Estimates for ideal, clean interfaces

| crystal | theory | remark | work of separation [J/m²] |
|---|---|---|---|
| cubic LaSb(100)/tetragonal AgTaF6(001) | estimated r2SCAN+rVV10 | this method failed a lab check: work of separation | 1 |
| orthorhombic NiGe(011)/tetragonal KInTe2(110) | estimated r2SCAN+rVV10 | this method failed a lab check: work of separation | 0.8 |
| trigonal SiTe2(01-11)/orthorhombic PtGe(011) | estimated r2SCAN+rVV10 | - | 0.9 |
| Fm-3m Na2S(111) on Fd-3m Si(111) | estimated r2SCAN+rVV10 | - | 0.7 |
| monoclinic HfTe3(001)/wurtz-stannite Cu2MgSiS4(010) | estimated r2SCAN+rVV10 | this method failed a lab check: work of separation | 0.3 |
| cubic LuPd(100)/fcc Pt(111) | estimated r2SCAN+rVV10 | - | 5.4 |
| B2 TiTc(100)/bcc Cr(100) | estimated r2SCAN+rVV10 | - | 4.9 |
| Re(0001) in contact with BaF2(111) | estimated r2SCAN+rVV10 | this method failed a lab check: a work of adhesion's change between two substrates | 0.7 |
| P-6m2 MoP(10-10) on Pmc21 AlInN2(010) [wurtzite (10-10)] | estimated r2SCAN+rVV10 | this method failed a lab check: work of separation | 1.9 |
| tetragonal Ir3Si(101)/orthorhombic BaPd(010) | estimated r2SCAN+rVV10 | - | 2 |
| hexagonal LaGa2(0001)/A15 Cr3Si(111) | estimated r2SCAN+rVV10 | - | 3.8 |
| hexagonal BaAg5(11-21)/cubic Cs2SnCl6(100) | estimated r2SCAN+rVV10 | this method failed a lab check: work of separation | 0.6 |